# ML estimates for materials that may not exist (not simulated directly)

Within ML-r²SCAN+rVV10 with HSE06 band edges, Fm-3m TbAs (100) on a P-3m1 PtS2 (0001) substrate (remark: this method failed a lab check; 4f levels left out) is found to have a barrier height ΦBn of 0.29 eV.
Er vacancy in ErMoB4 (Pbam) was studied in ML-r²SCAN with HSE06 band edges (remark: further charges may be stable; 4f levels left out), where its E(0/-) - E_VBM equals 0.10 eV.
Within ML-DFT-HSE06, monoclinic AlGa3Ge4O14 (P21/c) (remark: without LO-TO splitting) is found to have a highest Γ-point phonon frequency of 912 cm^-1.
cubic intermetallic Ni2ZnSn (Fm-3m) was studied in ML-DFT-r2SCAN, where its estimated band-gap energy equals 0.00 eV.
The (0001) surface of trigonal intermetallic Na2ZnPb (P-3m1) was studied in ML-r²SCAN+rVV10, where its surface formation energy equals 0.34 J/m².
P-3m1 Ta2C(0001) on P63/mmc InSe(0001) was studied in ML-r²SCAN+rVV10 (remark: this method failed a lab check), where its work of separation equals 2.13 J/m².
The (1 0 -1) surface of monoclinic Ge9SnO20 (C2/m) was studied in ML-DFT-r2SCAN, where its surface formation energy equals 1.22 J/m².
Fm-3m Pt (110) on an Ima2 Sr2In2O5 (100) substrate was studied in ML-r²SCAN+rVV10 with HSE06 band edges (remark: this method failed a lab check), where its barrier height ΦBn equals 1.45 eV.